Estimated by a model fitted to DFT

| compound | system | theory | remark | transition level ε(+1/0) measured down from the CBM [eV] |
|---|---|---|---|---|
| 4H-SiC | N_C–S_Si | ML-estimated HSE06 | shallow levels aren't counted | 0.22 |